Machine-learning estimates, not calculations

{"formula": "silver(111) grown on diyttrium carbide (10-14)", "xc": "estimated r²SCAN+rVV10", "work of separation [J/m²]": 1.83}
{"formula": "YMg(100) grown on chrome carbide (001)", "xc": "estimated r²SCAN+rVV10", "work of separation [J/m²]": 3.06}
{"formula": "gold(110) grown on V6Si5(010)", "xc": "estimated r²SCAN+rVV10", "work of separation [J/m²]": 3.47}
{"formula": "NdGa2(0001) grown on Cr5B3(112)", "xc": "estimated r²SCAN+rVV10", "work of separation [J/m²]": 3.81}
{"formula": "cerium(001) coating on B-ended tantalum diboride (0001)", "xc": "estimated r²SCAN+rVV10", "remark": "this method has passed no lab check, and failed one on pairs that react", "work of separation [J/m²]": 4.31}
{"formula": "chromium monoboride (111) grown on silica(100) [P41212]", "xc": "estimated r²SCAN+rVV10", "remark": "this method failed a lab check: work of separation", "work of separation [J/m²]": 2.13}
{"formula": "RbSmO2(10-14) grown on Gd3NbO7(010)", "xc": "estimated r²SCAN+rVV10", "work of separation [J/m²]": 1.11}
{"formula": "molybdenum mononitride (10-10) grown on copper indium sulfide (110)", "xc": "estimated r²SCAN+rVV10", "remark": "this method failed a lab check: work of separation", "work of separation [J/m²]": 1.82}